Estimates, from a fitted model

- Fe2CsS2 (iron cesium sulfide): ML-estimated band gap ~ 1.73 electron volts

In the case of SiGeSe4, the room-temperature ML-estimated band gap is 2.5 eV.

Ho2Si0.92Ge0.08O5 — ML-estimated characteristic Debye temperature: 432 K

In intermetallic DyCu5.7Ga6.3 the ML-estimated thermal conductivity κ is 24.8 W/mK at room temperature.